crystal & space group & theory & result \\
\hline
Zr3Se & Cmcm & ML-r2SCAN & spectral reflectance R(λ) at 650 nm 56.5 % \\
Fe$_{3}$GaV$_{2}$ & No. 166 & ML-r2SCAN & B/G ratio 1.53 \\